* Re (P63/mmc), indium dissolved at low concentration: ML-r2SCAN heat of solution from its element 1.6 eV
* Ta (Im-3m), dilute Al solute: ML-r2SCAN heat of solution from its element -0.4 eV
* Sb (R-3m), magnesium dissolved at low concentration: ML-r2SCAN+rVV10 heat of solution from its element 0.0 eV
* Ru (P63/mmc), tungsten dissolved at low concentration: ML-r2SCAN heat of solution from its element -0.2 eV
* fcc Co, indium dissolved at low concentration: ML-r2SCAN heat of solution from its element 1.0 eV
* Bi (R-3m), silicon dissolved at low concentration: ML-r2SCAN+rVV10 heat of solution from its element 1.2 eV
* Al, nickel dissolved at low concentration: ML-r2SCAN heat of solution from its element -0.9 eV
* Rh (P63/mmc), zirconium dissolved at low concentration: ML-r2SCAN heat of solution from its element -2.4 eV